{"compound": "orthorhombic gold tin iridium selenide (AuSnIrSe3)", "space_group": "Cmcm, #63", "method": "ML-r2SCAN meta-GGA", "resistivity–mean free path product along the best axis [×10⁻¹⁶ Ω m²]": 27}
{"compound": "orthorhombic intermetallic Hf8AlGa2", "space_group": "Immm, #71", "method": "ML-r2SCAN meta-GGA", "resistivity–mean free path product along the best axis [×10⁻¹⁶ Ω m²]": 16}